At the ML-DD-r2SCANH with spin-orbit coupling level, CdSc2O4 in Pnma shows a DD-r2SCANH minimum direct gap minus fundamental gap of 0.000 eV.

According to ML-r2SCAN, Pt2InNb2 in #127 has a smallest eigenvalue of the unscreened plasma frequency tensor of 2.71 eV.

At the ML-r2SCAN level, Mn2IrRhN in P4/mmm shows a bare Drude plasma energy of 3.92 eV.

According to ML-r2SCAN+U, Sr3Cu2CoO9 in P-3m1 has a magnetization of 0.120 T.

At the ML-r2SCAN level, MoTa6N7 in #174 shows a Pugh's ratio B/G of 1.53.

According to ML-r2SCAN, ScCu2SiS4 in #121 has a density-of-states mass of conduction electrons of 2.27 m₀.

According to ML-r2SCAN, Pd8La7CaSr16 in #129 has a bulk modulus −V(∂P/∂V) of 21 GPa.

According to ML-r2SCAN, Te7P2Se10S in C2/m has a transverse sound velocity of 1.29 km/s.

According to ML-r2SCAN+rVV10, CaSeS2 in #15 has an elastic stiffness constant C13 of 25 GPa.

According to ML-r2SCAN, AlInSr in #46 has a reflectance at a wavelength of 650 nm of 57.8 %.

According to ML-r2SCAN, Cd4MgTi2Ge3 in #115 has a reflectance trough wavelength of 516 nm.

At the ML-r2SCAN+rVV10 shifted to the HSE06 gap level, ordered RbAgSe0.5S0.5 in #38 shows a lowest photon energy with direct absorption coefficient α_dir ≥ 1 μm⁻¹ of 3.11 eV.